compound & symmetry & case & theory & remark & result \\
\hline
MnInI$_3$Br$_2$ & Pmmn & T/K = 300 & ML-r2SCAN+U+rVV10 & - & lattice thermal conductivity without isotope scattering 0.76 W m⁻¹ K⁻¹ \\
Mo$_5$W$_2$N$_7$ & Pmn2$_1$ & (110)-oriented surface & ML-r2SCAN & - & work function φ 4.54 eV \\
Y$_4$Co$_3$SiB$_3$Os & Cmc2$_1$ & (001)-oriented surface & ML-r2SCAN & - & work function φ 3.01 eV \\
ThAl10Zn5Pd & Cmcm & (131) surface & an ML model of the study of adsorption in HSE06 (starting from r2SCAN's structures) & - & HSE06 adsorption energy of HCOO -2.66 eV \\
In$_x$Al$_{1-x}$P (x = 0.5625)/In$_{0.125}$Al$_{0.625}$Ga$_{0.25}$As heterojunction on GaAs(110) & - & - & ML-HSE06 + spin-orbit coupling & this method failed a lab check & valence band offset E$_v$(In$_{0.5625}$Al$_{0.4375}$P) − E$_v$(In$_{0.125}$Al$_{0.625}$Ga$_{0.25}$As) -0.41 eV \\
Cs3RbU2C8F4 & P21/c & - & ML-r2SCAN+U & - & electron effective mass 4.5 mₑ \\
amorphous lanthanum silicon scandium oxide (Si/(La+Si+Sc) = 0.23, Sc/(La+Si+Sc) = 0.14) & - & - & ML-r2SCAN & a learned potential made the glass & estimated energy gap including band tails 4.20 eV \\
Ga8SbP7 & F-43m & Sb migration by the vacancy mechanism, charge: 2, path: the easiest & ML-HSE06 on a learned potential's paths & - & activation energy for migration 2.30 eV \\
Ag$_2$PdSi$_5$Se$_{12}$ & P4/mbm & - & ML-r2SCAN & - & bulk elastic modulus 18.9 GPa \\
diamond (110) covered by MgB$_2$ & - & - & ML-r2SCAN with HSE06 band edges & this method failed a lab check & electron barrier height 4.42 eV \\
KTaSiAs2O10 & P-1 & - & ML-HSE06 & - & estimated E$_g$ 5.35 eV \\
a-HfLaSiON (28.7 at.% Hf, 6.5 at.% La, 1.1 at.% Si, 52.2 at.% O and 11.5 at.% N) & - & - & ML-r2SCAN+rVV10 & a learned potential made the glass & ρ 8.81 g/cm³ \\
Rb$_2$PtI$_4$ & I4/mmm & - & ML-HSE06 & - & estimated E$_g$ 2.35 eV \\
HfRhPdIn & F$\bar{4}$3m & - & ML-r2SCAN & - & bare plasma frequency ω$_{pl}$ 5.08 eV \\
Ba$_2$Zn$_3$GaP$_5$Se$_{12}$S & P2$_1$ & - & ML-r2SCAN+rVV10 & - & mean κ$_{lat}$ at 300 K with no phonon–isotope scattering (r2SCAN phonon BTE) 0.72 W m⁻¹ K⁻¹ \\
rhombohedral Bi$_2$Se$_3$ (0001) contacted by trigonal Sb$_2$Te (0001), fit 2 & - & - & ML-r2SCAN+rVV10 with HSE06 band edges & this method failed a lab check & electron barrier height -0.86 eV \\
KLiZrO3 & Cmcm & - & ML-r2SCAN & - & electron effective mass 1.12 mₑ \\
Ti$_2$VN$_2$ & Immm & (001)-oriented surface & ML-r2SCAN & - & work function φ 2.85 eV \\
amorphous As23Ge77 & - & - & ML-r2SCAN+rVV10 & a learned potential made the glass & elastic modulus (E) 64 GPa \\
PdTe$_2$/1L PtS$_2$ & - & - & ML-r2SCAN+rVV10 with HSE06 band edges & this method failed a lab check & electron barrier height 0.74 eV \\
β-(Al$_x$Ga$_{1-x}$)$_2$O$_3$ (x = 0.75)/β-Al$_{0.5}$In$_{0.25}$Ga$_{1.25}$O$_3$ heterojunction on β-Al$_{0.5}$In$_{0.5}$GaO$_3$(010) & - & - & an ML model of a dielectric-dependent hybrid + spin-orbit coupling & this method failed a lab check & valence band offset E$_v$(β-Al$_{1.5}$Ga$_{0.5}$O$_3$) − E$_v$(β-Al$_{0.5}$In$_{0.25}$Ga$_{1.25}$O$_3$) -0.23 eV \\
amorphous silicon aluminum scandium oxide (Al/(Si+Al+Sc) = 0.35, Sc/(Si+Al+Sc) = 0.07) & - & - & an ML model of a learned potential & - & ρ 2.45 g/cm³ \\
cubic SrTl (100)/cubic TiN (100) stack, fit 2 & - & - & ML-r2SCAN+rVV10 & this method failed a lab check & work of separation per unit area 1.05 J/m^2 \\
zirconium germanate (ZrGeO$_4$) & I4$_1$/amd & (101)-oriented surface, from the bulk band edges & ML-r2SCAN & - & ionization energy 6.58 eV \\